Compound  Space group  Theory  Real relative permittivity (n² − k²) at 633 nm
cubic Au3ZrTe4  No. 215  ML-r2SCAN  11.5
tetragonal Sr5LaSn3Au3  No. 119  ML-r2SCAN  3.1
LaIr2Al10  P42/m  ML-r2SCAN  5.3
rhombohedral Pd2TeSe  No. 166  ML-r²SCAN+rVV10  -14.9
tetragonal LaAu2In  No. 123  ML-r2SCAN  -13.8
cubic Tb2Au6Si  No. 225  ML-r2SCAN  -9.2
monoclinic Ga2Fe2SiNi10Rh2  No. 11  ML-r2SCAN  -8.0
monoclinic Sn6SbTe3Se2  No. 12  ML-r²SCAN+rVV10  -14.2
orthorhombic CaScN  No. 59  ML-r²SCAN+rVV10  -0.7
hexagonal TiNbGaC  No. 187  ML-r2SCAN  6.2
monoclinic Hf2Pt3Ni2  No. 12  ML-r2SCAN  3.3
tetragonal NaLa2Al3Ag2Au2  No. 115  ML-r2SCAN  -5.9
monoclinic Sc3Au4Sr2  No. 12  ML-r2SCAN  -4.7
orthorhombic Cu6AgGa6  No. 71  ML-r2SCAN  -21.1
rhombohedral O2Pd6SiB  No. 166  ML-r2SCAN  0.1
Ca2PdAu3Sn4  Cmce  ML-r2SCAN  -6.4